Q: What does ML-r2SCAN+rVV10 give for a BaMn2Sn3Te6(01-14) slab (P-3m1)?
A: The VBM depth below vacuum is 4.24 eV.

Q: What does ML-DFT-r2SCAN give for a ZnMn2WO6(10-14) slab (R3)?
A: The VBM depth below vacuum is 5.40 eV.